Machine-learning estimates, not calculations

Calculations on the hexagonal LaZn5(11-21)/cubic Cu15Si4(100) interface with surrogate r2SCAN+rVV10 yield a work of separation of 2.77 J/m². With surrogate r2SCAN+rVV10, we obtain for I-42m V3S(110) on P4/mmm BaNb7O9(001) a work of separation of 1.78 J/m². With surrogate r2SCAN+rVV10, we obtain for the hexagonal SrAg5(0001)/cubic Al(110) interface a work of separation of 1.89 J/m². Calculations on the cubic RbAu(100)/orthorhombic Au2O3(010) interface with surrogate r2SCAN+rVV10 yield a work of separation of 1.86 J/m². With surrogate r2SCAN+rVV10, we obtain for the orthorhombic CaTi2O4(021)/cubic Cu(100) interface a work of separation of 2.57 J/m². Calculations on the rhombohedral BiFeO3(11-20)/cubic MgAl2O4(110) interface with surrogate r2SCAN+rVV10 yield a work of separation of 2.95 J/m². With surrogate r2SCAN+rVV10, we obtain for the hexagonal Ti(0001)/hexagonal YB2(10-10) interface a work of separation of 5.74 J/m². With surrogate r2SCAN+rVV10, we obtain for the rhombohedral Cs2O(10-14)/hexagonal SrP(10-10) interface a work of separation of 1.18 J/m². With surrogate r2SCAN+rVV10, we obtain for the cubic VTc(110)/cubic InP(110) interface (remark: this method failed a lab check: work of separation) a work of separation of 2.97 J/m². Calculations on the orthorhombic ZrSi(010)/tetragonal NbIr(100) interface with surrogate r2SCAN+rVV10 yield a work of separation of 4.34 J/m². Calculations on the cubic YRh2(110)/orthorhombic Ca2Ga2O5(010) interface with surrogate r2SCAN+rVV10 (remark: this method failed a lab check: work of separation) yield a work of separation of 2.58 J/m². Calculations on the tetragonal Ir3Si(001)/orthorhombic Gd3NbO7(010) interface with surrogate r2SCAN+rVV10 (remark: this method failed a lab check: work of separation) yield a work of separation of 1.55 J/m². Calculations on the rhombohedral BaTiF6(10-10)/rhombohedral MgCN2(11-20) interface with surrogate r2SCAN+rVV10 yield a work of separation of 0.53 J/m². Calculations on I4/mcm Ta2B(001) on Pm-3m TbHg(100) with surrogate r2SCAN+rVV10 yield a work of separation of 3.52 J/m². Calculations on P-3m1 Ag2F(01-11) on Pm-3n W(111) with surrogate r2SCAN+rVV10 yield a work of separation of 3.34 J/m². With surrogate r2SCAN+rVV10, we obtain for the rhombohedral ZnPdF6(01-12)/orthorhombic Si2N2O(110) interface a work of separation of 2.04 J/m². Calculations on F-43m LiZnP(110) on Fm-3m Mg2Si(111) with surrogate r2SCAN+rVV10 yield a work of separation of 0.89 J/m². With surrogate r2SCAN+rVV10, we obtain for the tetragonal TiAlN2(001) [rock salt (100)]/tetragonal TaRu(101) interface a work of separation of 3.94 J/m². Calculations on the hexagonal AlB2(0001)/cubic YPt2(110) interface with surrogate r2SCAN+rVV10 yield a work of separation of 3.85 J/m². With surrogate r2SCAN+rVV10, we obtain for the cubic MgCu2(110)/cubic Pt(111) interface a work of separation of 3.9 J/m². Calculations on P63/mmc Sr(0001) on P63/mmc Mo2GaC(0001) with surrogate r2SCAN+rVV10 yield a work of separation of 2.29 J/m². Calculations on the interface between Pd(001) and PtSi(011) with surrogate r2SCAN+rVV10 (remark: this method has passed no lab check, and failed one on pairs that react) yield a work of separation of 3.87 J/m². With surrogate r2SCAN+rVV10, we obtain for Zr(0001) on TaN-ended TaN(11−21) (ε-TaN structure) (remark: this method has passed no lab check, and failed one on pairs that react) a work of separation of 4.19 J/m². With surrogate r2SCAN+rVV10, we obtain for the interface between V(110) and AlN(11−20) (remark: this method failed its lab check) a work of separation of 2.96 J/m².